Machine-learning estimates, not calculations

silicon, nearest-neighbour pair of substitutional Pd on the Si site and one Li atom in an interstitial position / ML-predicted HSE06 / binding energy of the pair in charge state +1: 0.32 eV